# Output of a DFT surrogate for materials that may not exist

| compound | symmetry | system | theory | result |
|---|---|---|---|---|
| SrCa2CdS4 | #65 | Rb on the Ca site | ML-r²SCAN, against HSE06's band edges | distance of the deepest charge transition level from the closer band edge 0.5 eV |
| Cs2TiOF4 | #63 | - | ML-r2SCAN meta-GGA | hole eff. mass (c direction) 8 mₑ |